Compound & Space group & Theory & Remark & Result \\
\hline
Er2MgTe4 & #227 & ML-DD-r2SCANH with spin-orbit coupling & 4f levels left out & estimated electronic band gap 1.54 eV \\
SrLa2O2N(21-30) surface & #164 & ML-r2SCAN+rVV10 & - & E_surf 0.97 J/m2 \\
Sc8GaAl7O24 & #221 & ML-HSE06 hybrid DFT & - & clamped-ion dielectric permittivity ε(∞) 3.96 \\
Na2SiTeO6 & #146 & ML-r2SCAN meta-GGA & without LO-TO splitting & ω_max(Γ) 778 cm-1 \\